Estimated by a model fitted to DFT

Calculations on Fm-3m CrN(100) covered by Fm-3m TiN(100) with surrogate r²SCAN+rVV10 (remark: this method failed a lab check: work of separation) yield a W_sep of 4.05 J/m2.